Surrogate-model predictions

a Ti₃AlC(100) [Pm3̄m]/BaH₂(001) [Pnma] stack was studied in ML-r2SCAN+rVV10 (remark: this method failed a lab check: work of separation), where its work of separation equals 1.41 J/m².
Within ML-r2SCAN+rVV10, Ca(111) deposited on NaTaO₃(120) (orthorhombic perovskite type) (remark: this method failed a lab check: a work of adhesion's change between two substrates) is found to have a work of separation of 1.36 J/m².
a ZrGe(110) [Pnma]/YPt₃(100) [Pm3̄m] stack was studied in ML-r2SCAN+rVV10, where its work of separation equals 3.83 J/m².
an YSi₂(101) [I4₁/amd]/SiC(100) [F4̄3m] stack was studied in ML-r2SCAN+rVV10 (remark: this method failed a lab check: work of separation), where its work of separation equals 4.02 J/m².